Compound  Space group  System  Theory  Result
Ag6Cu44KCs2  P3  (10-11) facet  an ML model of the study of adsorption in HSE06 (starting from r2SCAN's structures)  HSE06 adsorption energy of CH3 0.66 eV
In6LaSr5  Cmmm  (2 2 1) facet  ML-RPBE  RPBE adsorption energy of N -0.30 eV
Ni4TiY2Ge3  P-4m2  (1 1 4) facet  ML-RPBE  RPBE adsorption energy of H -0.76 eV
Ti2ZrO  P6_322  (20-21) facet  an ML model of the study of adsorption in HSE06 (starting from r2SCAN's structures)  HSE06 adsorption energy of OH -2.65 eV
AlV5  Cmmm  (0 1 0) facet  an ML model of the study of adsorption in HSE06+D4 (starting from r2SCAN's structures)  adsorption energy E_ads of CH3 calculated using HSE06 with the D4 dispersion correction -0.49 eV
Ir2TiO6  Pmma  (1 1 0) facet  an ML model of the study of adsorption in HSE06 (starting from r2SCAN's structures)  sulfur adsorption energy calculated with the HSE06 hybrid functional -0.41 eV
In2MgO4  P4_122  (0 0 1) facet  an ML model of the study of adsorption in HSE06+D4 (starting from r2SCAN's structures)  adsorption energy ΔE_H calculated with HSE06+D4 -0.92 eV
PdRh  P4/nmm  (0 0 1) facet  ML-RPBE  RPBE adsorption energy of H -0.23 eV
CoMn2Si3  P2_1  (2 0 1) facet  an ML model of the study of adsorption in HSE06 (starting from r2SCAN's structures)  HSE06 adsorption energy of OH -0.70 eV
Sc2Ge  P-62m  (11-21) facet  an ML model of the study of adsorption in HSE06 (starting from r2SCAN's structures)  HSE06 adsorption energy of OH -2.94 eV
BaCa3La4Zn6Ag2  Pmmn  (011) surface  ML-RPBE  RPBE adsorption energy of H -0.54 eV
La2GeTe  R-3m  (10-17) surface  ML-RPBE  RPBE adsorption energy of C 2.90 eV
NiN2O6  C2/c  (0 0 1) facet  ML-RPBE  RPBE adsorption energy of Cl 1.04 eV
Pt2SiAl  I4/mmm  (1 0 1) facet  ML-RPBE  RPBE adsorption energy of H -0.23 eV
HfPd  P6_3/mmc  (11-20) facet  ML-RPBE  CO adsorption energy (RPBE) -1.74 eV
In8Zn4Rh3Li  Pm-3m  (2 1 0) facet  ML-RPBE  RPBE adsorption energy of H -0.05 eV
MoTi5N6  P4/mmm  (1 1 2) facet  ML-RPBE  RPBE adsorption energy of O -1.02 eV
In2Ir2Rh4C  P4/mmm  (1 1 3) facet  ML-RPBE  RPBE adsorption energy of N -0.32 eV
Al3Pt2  P-3m1  (0001) facet  ML-RPBE  CO adsorption energy (RPBE) -0.64 eV
Nb5S4  I4/m  (1 1 0) facet  an ML model of the study of adsorption in HSE06+D4 (starting from r2SCAN+rVV10's structures)  adsorption energy ΔE_S calculated with HSE06+D4 -1.22 eV
LaNiSn2  Pnma  (100) surface  an ML model of the study of adsorption in HSE06 (starting from r2SCAN's structures)  HSE06 adsorption energy of CO -1.56 eV
Fe2CuSe4  Fd-3m  (3 3 1) facet  ML-RPBE  RPBE adsorption energy of H 0.00 eV
Ti3VN4  P6_3/mmc  (0001) facet  ML-RPBE  OH adsorption energy (RPBE) -1.75 eV
IrMoVTi  F-43m  (1 0 0) facet  an ML model of the study of adsorption in HSE06+D4 (starting from r2SCAN's structures)  adsorption energy ΔE_H calculated with HSE06+D4 -1.22 eV
NiMg3  Pm-3n  (1 1 1) facet  ML-RPBE  OH adsorption energy (RPBE) -1.60 eV
Ti3InSb4  Pm-3m  (211) surface  ML-RPBE  RPBE adsorption energy of H -0.08 eV
Y13UGe7I7  R3  (3-1-24) surface  an ML model of the study of adsorption in HSE06 (starting from r2SCAN's structures)  hydrogen adsorption energy calculated with the HSE06 hybrid functional -0.37 eV
Zr8C5  R-3m  (01-12) facet  ML-RPBE  RPBE adsorption energy of N -3.32 eV
W8IrVO20  P6_3/mmc  (10-12) facet  ML-RPBE  CO adsorption energy (RPBE) -1.82 eV
In2IrCa  Cmcm  (0 1 0) facet  ML-RPBE  RPBE adsorption energy of O -0.75 eV
Ga2Pt3  Pmn2_1  (0 1 0) facet  ML-RPBE  RPBE adsorption energy of N 1.38 eV
Al3Re4Si  P4/mmm  (1 0 4) facet  ML-r²SCAN  r2SCAN-calculated adsorption energy E_ads for CH3 0.18 eV